Estimates for ideal, clean interfaces

Formula, Functional, Remark, W_sep [J/m^2]
platinum(001) in contact with rock salt-structured niobium nitride (110), ML-estimated r2SCAN+rVV10, "this method has passed no lab check, and failed one on pairs that react", 4.03
R-3c NdAlO3(11-20) on F-43m GaN(110), ML-estimated r2SCAN+rVV10, -, 2.13
cubic boron phosphide (100) covered by tetragonal dihafnium silicide (001), ML-estimated r2SCAN+rVV10, this method failed a lab check: work of separation, 4.96
cubic aluminum(111) covered by cubic V3Sn(110), ML-estimated r2SCAN+rVV10, -, 4.6
orthorhombic germanium monosulfide (100) covered by orthorhombic nickel monoboride (111), ML-estimated r2SCAN+rVV10, this method failed a lab check: work of separation, 0.67
cubic ThGe(100) covered by hexagonal magnesium diboride (10-11), ML-estimated r2SCAN+rVV10, -, 1.95
I4/mcm V5Si3(100) on P4/mmm CoPt(001), ML-estimated r2SCAN+rVV10, -, 4.99
orthorhombic PtGeSe(010) covered by cubic manganese(II) oxide (100), ML-estimated r2SCAN+rVV10, -, 0.76
tetragonal ditantalum boride (101) covered by tetragonal copper dialuminide (101), ML-estimated r2SCAN+rVV10, -, 4.63
I-42d AgGaS2(101) on P-3m1 MgBr2(0001), ML-estimated r2SCAN+rVV10, -, 0.19
orthorhombic lithium phosphate (100) covered by monoclinic arsenic telluride (001), ML-estimated r2SCAN+rVV10, -, 0.24
Fd-3m LaRu2(100) on P63/mmc PtSb(10-10), ML-estimated r2SCAN+rVV10, -, 2.57